Surrogate-model predictions

When cubic Cu(111) on cubic YB₁₂(100) is calculated with ML-predicted r²SCAN+rVV10, the work of separation is 3 J/m². We ran ML-predicted r²SCAN+rVV10 on hexagonal ZrB₂(10-11) on tetragonal Pt₃Ge(112) and found that its work of separation is 4.1 J/m². When tetragonal VNi₃(101) on cubic Mg₂Ge(110) is calculated with ML-predicted r²SCAN+rVV10 (remark: this method failed a lab check: work of separation), the work of separation is 3.2 J/m². When cubic RbH(100) on InSe(0001) (P6₃/mmc) is calculated with ML-predicted r²SCAN+rVV10, the work of separation is 0.2 J/m². We ran ML-predicted r²SCAN+rVV10 on hexagonal Sr(0001) on cubic CeO₂(111) (remark: this method failed a lab check: work of separation) and found that its work of separation is 1.9 J/m². We ran ML-predicted r²SCAN+rVV10 on tetragonal FePt(001) on hexagonal NbN(10-12) and found that its work of separation is 4 J/m². When Pm-3m YZn(110) on P3121 GaPO4(10-10) is calculated with ML-predicted r²SCAN+rVV10 (remark: this method failed a lab check: work of separation), the work of separation is 2 J/m². We ran ML-predicted r²SCAN+rVV10 on cubic Mo(110) on tetragonal ZrSiO₄(110) (remark: this method failed a lab check: work of separation) and found that its work of separation is 1.7 J/m². We ran ML-predicted r²SCAN+rVV10 on cubic CoAl(110) on tetragonal TaO₂(100) and found that its work of separation is 1.7 J/m². When P63/mcm Zr5Al3C(10-10) on Cmcm NiB(010) is calculated with ML-predicted r²SCAN+rVV10, the work of separation is 3.3 J/m². We ran ML-predicted r²SCAN+rVV10 on Pnma NiGe(101) on Fm-3m Ir(111) and found that its work of separation is 4.1 J/m². When P42/mnm MgH2(100) on P3121 Te(10-10) is calculated with ML-predicted r²SCAN+rVV10, the work of separation is 0.3 J/m².